In place of calculations or measurements, all entries below give a machine-learned model's estimate of what the named method would yield. Some random noise has been added.

The surrogate HSE06 data give the defect-defect binding energy for H substituting for Ge paired with the Cu interstitial at nearest-neighbour distance in Ge (Fd-3m) (remark: all defects neutral) as 2.2 eV.
For the P-on-Ge substitution with Sn occupying one Si site as its nearest neighbour in SiGe, ordered as zinc blende (the real alloy is random), we find the surrogate HSE06 pair stabilization energy (energy saved by combining two neutral defects into a neutral complex) to be 0.9 eV.
Note on the BiV complex in silicon after capturing an interstitial Mo atom: attachment energy (one extra neutral interstitial joining a neutral cluster, positive if bound) with surrogate HSE06 is about 2.75 eV.
For the sequential binding energy (energy with which the preformed neutral cluster holds one further neutral interstitial) of the O_i defect added to a complex of one vacancy and three C on adjoining lattice sites in Ge, surrogate HSE06 yields 1.83 eV.
The pair binding energy (neutral charge states, negative if unbound) for a defect pair in germanium with the Cu_i defect next to one In atom in place of a host Ge atom, according to surrogate HSE06, is about 1.1 eV.
Going by surrogate HSE06, the association energy (energy released on pairing, with all species neutral) for Cr at a site normally held by Si directly beside W at an interstitial site in silicon should be 2.3 eV.
With exchange and correlation described by surrogate HSE06, the pair binding energy (energy of the isolated neutral defects minus that of the neutral pair) for the first-neighbour pair formed by Ca substituting for Ge and one Zn atom in an interstitial position in germanium is about 2.37 eV.
